Estimates, from a fitted model

For each compound: ML-estimated elastic constant C11 [GPa]; ML-estimated formation enthalpy [eV/atom]; ML-estimated elastic modulus E [GPa]; ML-estimated bulk modulus B [gigapascals]; ML-estimated melting point T_m [K]
SmIn12Ru4, 155, -0.26, 120, 90, 1300
Ni3CuSb2O9, 291, -1.41, 200, 176, 1700
Sn2Os, 218, -0.01, 160, 138, 1600
TmAlCo, 152, -0.47, 120, 95, 1400
Ag0.99Au0.01, 126, 0.00, 80, 104, 1200
RbLiTeO4 (P6_3), 75, -1.73, 51, 38.7, 1100
RbNaNiCl4, 36.3, -1.69, 24, 18.7, 830
Al1.03Pt2.97, 346, -0.71, 250, 251, 1800